# Predictions of a model fitted to DFT (not calculations)

Within ML-r2SCAN with HSE06 band edges, a Ni-for-Zn substitution in V<sub>2</sub>ZnO<sub>6</sub> [C2/m] (remark: further charges may be stable) is found to have an E<sub>c</sub> − ε(1+/0) of 3.01 eV. A Sn-for-In substitution in In<sub>2</sub>AuCuS<sub>4</sub> [Fmm2] was studied in ML-HSE06 hybrid DFT (remark: further charges may be stable), where its E<sub>c</sub> − ε(1+/0) equals 0.33 eV.